Machine-learning estimates, not calculations

Formula & System & Theory & Remark & Transition level above valence band (+2/+1) [eV] \\
\hline
ferroelectric orthorhombic hafnium(IV) oxide & aluminum-lutetium pair (Al$_{\mathrm{Hf}}$–Lu$_{\mathrm{Hf}}$) & ML-HSE & shallow levels aren't counted & 0.39 \\